Estimates, from a fitted model

# ML-estimated C13 [GPa]; ML-estimated melting temperature [K]
B₃Hf, 110 3200
GeO, 11 1000
tetragonal AlNaS₂ (I-42d, tetragonal), 33 1300
Au₂ErGe₂, 90 1300
Zr₂Y₂Se₂O₅, 67 2200
IrTiYO₆, 110 1700
V2MoPt6, 160 1900